{"formula": "Sm4Ag3S10", "sg": "Cmce", "case": "neutral S vacancy, S-rich", "xc": "ML-r²SCAN+U", "unrelaxed formation energy [eV]": 1.07}
{"formula": "triclinic CuGa2O3(OH)", "sg": "P1", "case": "neutral hydrogen vacancy defect (VH), H-rich", "xc": "ML-DFT-r2SCAN", "unrelaxed formation energy [eV]": 1.64}